Properties predicted by machine learning for materials that may not exist (not first-principles results)

[an ML model of a dielectric-dependent hybrid+SOC] junction between KSbO₃ and LaAl₀.₅Y₀.₅O₃, coherently strained to (001)-oriented Ba₀.₅Pb₀.₅SnO₃ (remark: this method failed a lab check): conduction band discontinuity ΔEc (positive if higher in LaAl₀.₅Y₀.₅O₃) = 3.95 eV
[an ML model of a dielectric-dependent hybrid+SOC] junction between AgTaO₃ and Ba₀.₅Ca₀.₅TiO₃, coherently strained to (001)-oriented BaSnO₃ (remark: this method failed a lab check): conduction band discontinuity ΔEc (positive if higher in Ba₀.₅Ca₀.₅TiO₃) = -0.27 eV
[an ML model of a dielectric-dependent hybrid+SOC] junction between YScO₃ and K₀.₅Ag₀.₅Ta₀.₇₅Sb₀.₂₅O₃, coherently strained to (001)-oriented SrTiO₃ (remark: this method failed a lab check): conduction band discontinuity ΔEc (positive if higher in K₀.₅Ag₀.₅Ta₀.₇₅Sb₀.₂₅O₃) = -2.92 eV
[an ML model of a dielectric-dependent hybrid+SOC] junction between Sr₀.₅Pb₀.₅Zr₀.₂₅Ti₀.₇₅O₃ and PbTi₀.₅Ge₀.₅O₃, coherently strained to (001)-oriented LaGaO₃ (remark: this method failed a lab check): conduction band discontinuity ΔEc (positive if higher in PbTi₀.₅Ge₀.₅O₃) = 0.59 eV
[an ML model of a dielectric-dependent hybrid+SOC] junction between β-Al₁.₅Ga₀.₅O₃ and β-Al₁.₂₅In₀.₂₅Ga₀.₅O₃, coherently strained to (2̄01)-oriented β-In₀.₂₅Ga₁.₇₅O₃ (remark: this method failed a lab check): conduction band discontinuity ΔEc (positive if higher in β-Al₁.₂₅In₀.₂₅Ga₀.₅O₃) = -0.38 eV
[an ML model of a dielectric-dependent hybrid+SOC] junction between NaSbO₃ and LaSc₀.₇₅Lu₀.₂₅O₃, coherently strained to (001)-oriented LaGaO₃ (remark: this method failed a lab check): conduction band discontinuity ΔEc (positive if higher in LaSc₀.₇₅Lu₀.₂₅O₃) = 3.72 eV
[an ML model of a dielectric-dependent hybrid+SOC] β-Al1.5Ga0.5O3/β-In0.25Ga1.75O3 on β-Al0.5Ga1.5O3(010) (remark: this method failed a lab check): conduction band discontinuity ΔEc (positive if higher in β-In₀.₂₅Ga₁.₇₅O₃) = -1.78 eV
[an ML model of a dielectric-dependent hybrid+SOC] junction between BaHf₀.₅Ti₀.₅O₃ and La₀.₅Bi₀.₅InO₃, coherently strained to (001)-oriented BaSnO₃ (remark: this method failed a lab check): conduction band discontinuity ΔEc (positive if higher in La₀.₅Bi₀.₅InO₃) = 0.59 eV
[an ML model of a dielectric-dependent hybrid+SOC] junction between Ba₀.₅Sr₀.₅TiO₃ and La₀.₅Y₀.₅GaO₃, coherently strained to (001)-oriented KNbO₃ (remark: this method failed a lab check): conduction band discontinuity ΔEc (positive if higher in La₀.₅Y₀.₅GaO₃) = 2.01 eV
[an ML model of a dielectric-dependent hybrid+SOC] β-Al1.5In0.25Ga0.25O3/β-Al0.75In0.25GaO3 on β-In0.25Ga1.75O3(−201) (remark: this method failed a lab check): conduction band discontinuity ΔEc (positive if higher in β-Al₀.₇₅In₀.₂₅GaO₃) = -0.46 eV
[an ML model of a dielectric-dependent hybrid+SOC] PbHfO3/PbGeO3 on Ca0.5Pb0.5Zr0.5Ge0.5O3(001) (remark: this method failed a lab check): conduction band discontinuity ΔEc (positive if higher in PbGeO₃) = -2.32 eV
[an ML model of a dielectric-dependent hybrid+SOC] junction between PbHfO₃ and BiSc₀.₂₅In₀.₇₅O₃, coherently strained to (001)-oriented PbHf₀.₂₅Ti₀.₇₅O₃ (remark: this method failed a lab check): conduction band discontinuity ΔEc (positive if higher in BiSc₀.₂₅In₀.₇₅O₃) = 0.31 eV
[an ML model of a dielectric-dependent hybrid+SOC] junction between Y₀.₅Bi₀.₅GaO₃ and BiGaO₃, coherently strained to (001)-oriented PbTiO₃ (remark: this method failed a lab check): conduction band discontinuity ΔEc (positive if higher in BiGaO₃) = -0.93 eV
[an ML model of a dielectric-dependent hybrid+SOC] junction between KTa₀.₂₅Nb₀.₇₅O₃ and BaZr₀.₅Ti₀.₅O₃, coherently strained to (001)-oriented SrTiO₃ (remark: this method failed a lab check): conduction band discontinuity ΔEc (positive if higher in BaZr₀.₅Ti₀.₅O₃) = 1.10 eV
[an ML model of a dielectric-dependent hybrid+SOC] junction between BaZr₀.₇₅Ti₀.₂₅O₃ and LaScO₃, coherently strained to (001)-oriented SrTiO₃ (remark: this method failed a lab check): conduction band discontinuity ΔEc (positive if higher in LaScO₃) = 2.11 eV
[an ML model of a dielectric-dependent hybrid+SOC] β-Al1.25Ga0.75O3/β-Al0.75In0.25GaO3 on β-AlGaO3(001) (remark: this method failed a lab check): conduction band discontinuity ΔEc (positive if higher in β-Al₀.₇₅In₀.₂₅GaO₃) = -0.79 eV